Output of a DFT surrogate for real and hypothetical materials (not simulated directly):

Calculations on a CuAu(101) coating on V2O5(001) with ML-r2SCAN+rVV10 (remark: this method failed a lab check) yield a work of separation of 0.74 J/m².
With ML-r2SCAN+rVV10, we obtain for AgMg(110) on Al-ended Ti2AlC(0001) (211 MAX structure) (remark: this method failed a lab check) a work of separation of 2.08 J/m².